{"compound": "Cu3 Hg1 O4", "space_group": "Cmmm", "system": "chlorine substituting for oxygen", "method": "ML-HSE06", "remark": "further charges may be stable", "charge-state transition level (0/+1) referenced to the VBM [eV]": 1.41}
{"compound": "Cu2Sb/3C-SiC(001)", "method": "ML-r²SCAN", "interface energy [J/m²]": 1.57}
{"compound": "Ba1 Sc1 Ta3", "space_group": "Pm-3m", "method": "ML-r²SCAN", "ω_p [eV]": 3.62}
{"compound": "Fm-3m Ag(110) on I4/m Ba2CaWO6(101)", "method": "ML-r2SCAN+rVV10 with HSE06 band edges", "remark": "this method failed a lab check", "n-type Schottky barrier [eV]": 1.60}
{"compound": "Ta8Te92 glass", "method": "ML-r2SCAN+rVV10", "remark": "a learned potential made the glass", "density [g/cc]": 5.86}
{"compound": "Al1 La3 O6", "space_group": "Cmc2_1", "system": "nickel substituting for aluminum, at the defect's most favorable μ limit", "method": "ML-r2SCAN with HSE06 band edges", "remark": "further charges may be stable", "formation energy ΔE_f with the Fermi level at the center of the bandgap [eV]": -0.17}
{"compound": "Ba1 Te8 Ti4", "space_group": "C222_1", "method": "ML-r2SCAN+rVV10", "predicted band gap [eV]": 0.00}
{"compound": "In(TeO4)(OH)", "space_group": "P212121", "method": "ML-HSE06+D3", "predicted band gap [eV]": 3.96}
{"compound": "Ce1 Mn1 N1 O1", "space_group": "Pn-3", "method": "ML-r²SCAN", "shear modulus [GPa]": 62}
{"compound": "Ag", "space_group": "Fm-3m", "system": "dilute Cu solute", "method": "ML-r²SCAN", "solution enthalpy referenced to the pure solute element [eV]": 0.42}
{"compound": "CoGa(110) on AlInN2(010) [wurtzite (10-10)]", "method": "ML-r2SCAN+rVV10 with HSE06 band edges", "remark": "this method failed a lab check", "n-type Schottky barrier [eV]": 0.75}
{"compound": "BiSnRuO6", "space_group": "P312", "system": "neutral O vacancy, O-rich", "method": "ML-r²SCAN", "ΔE_f [eV]": 2.97}